Ba_Rb in CsRb₅Te₃ (Pnma) was studied in ML-DFT-HSE06 (remark: further charges may be stable), where its E(+/0) - E_VBM equals 2.52 eV.

Within ML-r2SCAN+rVV10 with HSE06 band edges, I4/mcm TlInTe2(110) on R-3m CuGaO2(01-12) is found to have a valence band step from CuGaO₂ to TlInTe₂ of 1.11 eV.

Mg₅SeS₄ (I4̄) was studied in ML-r2SCAN+rVV10, where its estimated band-gap energy equals 3.89 eV.

amorphous Al73Sc21Si6 oxide was studied in ML-DFT-r2SCAN (remark: a learned potential made the glass), where its energy of formation per atom equals -3.23 eV atom⁻¹.

The (11-1) surface of AgAuV2O6 (C2/c) (from the bulk band edges) was studied in ML-DFT-HSE06, where its E_vac − E_VBM equals 7.33 eV.

Within ML-r2SCAN+rVV10, LiAg₃Te (P4/nmm) is found to have a formation energy from the elements of -0.25 eV atom⁻¹.

YGaO₃(101̄0) surface (P6₃cm) (from the bulk band edges) was studied in ML-DFT-HSE06, where its E_vac − E_VBM equals 6.52 eV.

Within ML-RPBE, NiPdSn₂(011̄6) surface (P3̄m1) is found to have a carbon adsorption energy calculated with the RPBE functional of 3.57 eV.

Al3Sc(111) on Ti-ended Ti5Si3(0001) (Mn5Si3 structure) was studied in ML-r2SCAN+rVV10 (remark: this method failed a lab check), where its work of separation equals 2.62 J m⁻².

LiNa₂As (Fm3̄m) was studied in ML-DFT-r2SCAN, where its electronic part of the relative permittivity at the r²SCAN level equals 6.92.

Within ML-DFT-HSE06, interstitial P in Ba4TiP4 (P-43n) (remark: further charges may be stable) is found to have an E(+/0) - E_VBM of 0.63 eV.

Mg₃NiSn₄Te₈ (P1̄) was studied in ML-r2SCAN+rVV10, where its compression modulus equals 43.4 GPa.

K₃CuSnSi₃(110) surface (Pmn2₁) was studied in an ML model of the study of adsorption in HSE06 (starting from r2SCAN+rVV10's structures), where its HSE06 adsorption energy of CO equals -0.36 eV.

Th₂GeTe₂ (R3̄m) was studied in ML-HSE06+D3, where its estimated band-gap energy equals 0.40 eV.

Within ML-DFT-r2SCAN, a stack with a mixed oxide of gallium (50%) and praseodymium (50%) between amorphous SiO₂ and amorphous HfO₂ (remark: a learned potential made the glass; this method failed a lab check; the HfO2 is largely crystalline) is found to have a ΔVt of -0.331 V.

ScGa₂FeGe (P3̄m1) was studied in ML-DFT-r2SCAN, where its elastic shear modulus equals 43.7 GPa.